Surrogate-model predictions

According to estimated r²SCAN+rVV10, the tetragonal PdHg (110)/orthorhombic Ag<sub>3</sub>Sn (001) interface has an ideal work of separation of 1.7 J/m².

According to estimated r²SCAN+rVV10, Ir(111) on PbO(001) (litharge structure) (remark: this method failed a lab check: a work of adhesion's change between two substrates) has an ideal work of separation of 1.2 J/m².

At the estimated r²SCAN+rVV10 level, the orthorhombic TiB (001)/tetragonal IrO<sub>2</sub> (101) interface shows an ideal work of separation of 5.2 J/m².

At the estimated r²SCAN+rVV10 level, Pm-3m VRh3(100) on Fm-3m GdSb(100) shows an ideal work of separation of 3.2 J/m².

According to estimated r²SCAN+rVV10, the orthorhombic IrSi (010)/cubic LaCd (111) interface has an ideal work of separation of 3.2 J/m².

According to estimated r²SCAN+rVV10, Zr (0001) on a MnP-type NiSi (011) substrate (remark: this method has passed no lab check, and failed one on pairs that react) has an ideal work of separation of 4.2 J/m².

According to estimated r²SCAN+rVV10, Ce (001) on a V-ended 211 MAX-type V<sub>2</sub>AlC (0001) substrate (remark: this method has passed no lab check, and failed one on pairs that react) has an ideal work of separation of 3.3 J/m².

At the estimated r²SCAN+rVV10 level, the tetragonal Ir<sub>3</sub>Si (110)/TiO<sub>2</sub> (110) (P4<sub>2</sub>/mnm) interface (remark: this method failed a lab check: work of separation) shows an ideal work of separation of 1.5 J/m².

According to estimated r²SCAN+rVV10, the hexagonal MgB<sub>2</sub> (10-11)/hexagonal Er (0001) interface has an ideal work of separation of 3 J/m².

At the estimated r²SCAN+rVV10 level, the tetragonal CaGeN<sub>2</sub> (100)/orthorhombic ZnAs (001) interface shows an ideal work of separation of 1.6 J/m².

At the estimated r²SCAN+rVV10 level, Pm-3m CoGa(111) on P-3m1 La2O3(01-11) (remark: this method failed a lab check: work of separation) shows an ideal work of separation of 1.8 J/m².

According to estimated r²SCAN+rVV10, Fm-3m CoSi2(110) on R-3m RbSmSe2(10-14) (remark: this method failed a lab check: work of separation) has an ideal work of separation of 0.9 J/m².

According to estimated r²SCAN+rVV10, the tetragonal AgYTe<sub>2</sub> (001)/orthorhombic BiVO<sub>4</sub> (010) interface has an ideal work of separation of 0.8 J/m².

According to estimated r²SCAN+rVV10, the tetragonal LaSF (001)/hexagonal SrAgP (10-10) interface has an ideal work of separation of 0.5 J/m².

At the estimated r²SCAN+rVV10 level, the trigonal Ti<sub>3</sub>O (0001)/TaN (10-10) (P-62m) interface shows an ideal work of separation of 6.4 J/m².

At the estimated r²SCAN+rVV10 level, the rhombohedral TlBiS<sub>2</sub> (10-14)/cubic GeTe (110) interface shows an ideal work of separation of 0.5 J/m².

At the estimated r²SCAN+rVV10 level, P63/mmc Os(10-10) on Im-3m Mo(100) shows an ideal work of separation of 5.9 J/m².

According to estimated r²SCAN+rVV10, the rhombohedral SrCN<sub>2</sub> (01-12)/cubic ScF<sub>3</sub> (100) interface has an ideal work of separation of 0.9 J/m².

At the estimated r²SCAN+rVV10 level, the tetragonal BaS<sub>3</sub> (101)/cubic CaS (100) interface shows an ideal work of separation of 0.4 J/m².

At the estimated r²SCAN+rVV10 level, Fm-3m Ir(111) on P21/m Nb2Se3(10-1) shows an ideal work of separation of 1.7 J/m².

According to estimated r²SCAN+rVV10, the cubic Li (100)/cubic YbIn (111) interface has an ideal work of separation of 1.7 J/m².

According to estimated r²SCAN+rVV10, Pnma TiSi(110) on P63/mmc Lu(0001) has an ideal work of separation of 3 J/m².

At the estimated r²SCAN+rVV10 level, the tetragonal Ni<sub>3</sub>P (100)/hexagonal Tm (0001) interface shows an ideal work of separation of 4 J/m².

According to estimated r²SCAN+rVV10, the tetragonal MoSi<sub>2</sub> (001)/cubic FeSi (110) interface (remark: this method failed a lab check: work of separation) has an ideal work of separation of 3.5 J/m².

At the estimated r²SCAN+rVV10 level, the tetragonal Ga<sub>2</sub>Te<sub>5</sub> (100)/cubic Na<sub>2</sub>O (111) interface shows an ideal work of separation of 0.3 J/m².

According to estimated r²SCAN+rVV10, the monoclinic NbTe<sub>2</sub> (20-1)/cubic Sc<sub>3</sub>InN (111) interface has an ideal work of separation of 1.7 J/m².

According to estimated r²SCAN+rVV10, the cubic TbZn (100)/cubic TiC (100) interface has an ideal work of separation of 2.6 J/m².

At the estimated r²SCAN+rVV10 level, the cubic Cu (110)/cubic YH<sub>2</sub> (111) interface shows an ideal work of separation of 1.9 J/m².

At the estimated r²SCAN+rVV10 level, the cubic HfMo<sub>2</sub> (110)/cubic Nb<sub>3</sub>Te (110) interface shows an ideal work of separation of 6.4 J/m².

At the estimated r²SCAN+rVV10 level, the orthorhombic KNbO<sub>3</sub> (010)/orthorhombic LaScO<sub>3</sub> (001) interface shows an ideal work of separation of 2.7 J/m².

According to estimated r²SCAN+rVV10, I4/mmm K2MgH4(001) on Fm-3m PbSe(100) has an ideal work of separation of 0.3 J/m².

At the estimated r²SCAN+rVV10 level, the cubic VH<sub>2</sub> (110)/cubic Ti<sub>3</sub>AlN (110) interface shows an ideal work of separation of 5 J/m².